GaInMgCl₆ (11-20) surface (P312, trigonal)
functional: ML-r2SCAN
mean in-plane tensile surface stress: 0.13 N/m

Ca8GaGe2 (C2/m)
functional: ML-r2SCAN
net spin moment: 0.093 μB per atom

C₂H₁₂GaN₂O₁₁P₃ (Cc, monoclinic)
functional: ML-r²SCAN+rVV10 shifted to the HSE06 gap
optical anisotropy Δn (589 nm): 0.0160

CdS (P6₃mc, hexagonal), substitutional F on the S site, at the chemical potential limit most favorable to the defect
functional: ML-r²SCAN+rVV10 with HSE06 band edges
remark: further charges may be stable
energy of formation for net charge -1 with the electron chemical potential at the VBM: 3.55 eV

HfSc₂S₅ (Pnma, orthorhombic)
functional: ML-r²SCAN+rVV10
cohesive energy Ec: 5.83 eV atom⁻¹

AlGa₂Ta₂ (P4/m, tetragonal)
functional: ML-r2SCAN
Young's modulus E: 233 GPa

CaSnPt₂Ba (P2₁/m, monoclinic)
functional: ML-r²SCAN+rVV10
stiffness coefficient c11: 87 GPa

TaRbFrPS₆ (P1, triclinic)
functional: ML-r2SCAN
ionic contribution to the dielectric constant: 3.65